Estimates, from a fitted model

Columns: ML-estimated formation enthalpy [eV/atom]; ML-estimated bulk modulus [GPa]; ML-estimated volume per atom V₀ [Å³ per atom]
Cmcm ZrIn -0.44 90 22.0
CaCd2 -0.32 41 25.7
YO3Rh -2.5 200 11.33
Ta3.55Sb0.45 -0.13 190 18.34
HfS -1.6 150 17.12
CoH6SePd7 -0.13 130 10.26
Sr2LuNbO6 -3.4 150 13.74
CsErO2 -3.0 90 18.17
Rh23Se6 -0.07 200 14.76
Cc CuH6SeO7 -1.0 33 9.43
Sr4Nb2O9 -3.2 100 15.19
EuCrAs2 -0.8 59 21.3
Cl2Pt2Pb -0.63 57 22.6
Na3GaF6 -3.1 48 12.36
K2H6Ge -0.13 15 14.04
Fm-3m NbNi2P -0.72 210 12.37
VAg3Se4 -0.34 24 26.4
Y5As3 -1.4 78 24.6
NdSiPd4 -0.8 140 16.92
Pm-3m ScIr3 -0.62 250 14.99
Li16.32Si4Mo0.1 -0.24 28 16.05
LaAl0.49Ni4.51 -0.33 130 14.60
C2/c Sr8Hf2Se13 -2.0 43 27.9
VAsH2 -0.21 68 10.32
Fe2Mo3 0.02 250 13.77
Tb3NbO7 -3.6 140 13.38
C2/c CaAlTiO4F -3.5 120 11.52
VAg0.0046H0.4554O2 -2.3 150 9.45
Cmmm Ba4Ta14O23 -2.8 200 13.03
Y3PrSe6 -2.1 65 26.0
KRb3YbF7 -3.4 35 19.88
Li3ZrP3S10 -1.0 24 21.3